Please note that all values here are machine-learned estimates of the indicated method's results, not actual calculations or measurements. Some random noise has been added.

Surrogate HSE06 | SiGe with an extra Ni atom between lattice sites sitting right next to Sn at a site normally held by Ge (remark: all defects neutral) | binding energy | 0.4 eV
Surrogate HSE06 puts the association energy (energy released on pairing, with all species neutral) for the first-neighbour pair formed by Li on a host lattice site and Fe at an interstitial site in silicon at about 2.57 eV.
Surrogate r2SCAN dopant segregation energy (positive if the dopant prefers the semiconductor interior to every interface site) for the PtSn2/Si(001) heterointerface hosting a single Be atom replacing Si (remark: an idealized interface): -2.4 eV.
With surrogate HSE06, the pair stabilization energy (energy saved by combining two neutral defects into a neutral complex) for the first-neighbour pair formed by the Nb interstitial and substitutional B in Ge is 1.7 eV.
According to surrogate r2SCAN, the interfacial dopant segregation energy for an interstitial O atom where Ta2Si meets SiGe(001) (remark: an idealized interface) equals -0.40 eV.
For the defect binding energy (pair and separate parts all uncharged, positive means bound) of one Cu atom in place of a host Si atom with a single O atom replacing Si as its nearest neighbour in silicon, surrogate HSE06 yields about 1.50 eV.
For an extra O atom between lattice sites at the buried interface of amorphous HfO2-covered Ge(001) (remark: an idealized interface; a learned potential made the glass), the surrogate r2SCAN segregation energy is -0.7 eV.
Surrogate r2SCAN+rVV10 relaxed separation energy per unit area for TiN(001) bonded to TiO2-ended cubic perovskite-type SrTiO3(001) with N impurities at 1.1e15 cm⁻² in between (remark: this method failed a lab check: a work of adhesion's change between two substrates): about 0.4 J/m2.
Surrogate r2SCAN predicts the interfacial segregation energy for a single Ru interstitial in the interfacial region of Er5Si3/Si(111) (remark: an idealized interface) to be -2.1 eV.
Result for an interface holding C at a coverage of 1.14 ML between Mg(0001) and rock salt-type ZrC(001) (remark: not checked against measurements), surrogate r2SCAN level, work of separation: about 1.0 J/m2.
According to surrogate HSE06, the defect binding energy (pair and separate parts all uncharged, positive means bound) for Pd at an interstitial site paired with the Ta_i defect at nearest-neighbour distance in Si2N2O equals 2.35 eV.
The dopant segregation energy obtained with surrogate r2SCAN for the Ru interstitial at the junction of Gd5Si3 (relaxed from COD 1533596) and Ge(111) (remark: an idealized interface) is about -3.8 eV.
Checked the surrogate HSE06 neutral complex binding energy for an added Ti atom on top of the layer and the As_S substitutional defect in adjacent positions in the monolayer MoS2 lattice and got about 1.81 eV.
Estimated interfacial segregation energy (energy at the preferred interface site, taking the semiconductor interior as zero) for an interface between Zr5Ge3 and Si(111) containing one Sc atom in an interstitial position (remark: an idealized interface) (surrogate r2SCAN): -2.5 eV.
Next is the Hf_Si substitutional defect next to substitutional W on the Si site in SiGe, ordered as zinc blende (the real alloy is random), where surrogate HSE06 puts the binding energy (cost of moving the two defects far apart, all species neutral) at 0.7 eV.
With the surrogate r2SCAN functional, the work of separation after relaxation for the Ag(001)/W-ended tungsten carbide-type WC(0001) junction incorporating an amount of C equivalent to 1.00 ML (remark: not checked against measurements) works out to about 1.63 J/m².
Note that the surrogate HSE06 defect-defect binding energy for zinc-blende ZnSe with one Co atom in place of a host Zn atom sitting right next to a single Zn vacancy (remark: all defects neutral) is 2.1 eV.
